barium niobium oxide Ba4Nb2O9 in #164
functional: ML-DFT (r2SCAN)
modulus of elasticity in shear: 36.9 GPa

CsRe6S8Br3 in P21/c, O on Br's site
functional: ML-r2SCAN with HSE06 band edges
remark: further charges may be stable
ε(0/-1) − Ev: 0.95 eV

In0.1875Al0.0625Ga0.75As/In0.1875Al0.25Ga0.5625As0.25P0.75 on GaAs(001)
functional: ML-HSE06 + spin-orbit coupling
remark: this method failed a lab check
conduction band offset Ec(In0.1875Al0.25Ga0.5625As0.25P0.75) − Ec(In0.1875Al0.0625Ga0.75As): 0.36 eV

double-layer ScPS4
functional: ML-r2SCAN+rVV10
remark: this method failed a lab check
work of separation W_sep: 0.229 J/m^2